Estimated by a model fitted to DFT

According to ML-r2SCAN+rVV10, P63/mmc Nb4AlC3(0001) on Fd-3m Si(110) (remark: this method failed a lab check: work of separation) has an interface separation energy of 3.93 J/m^2.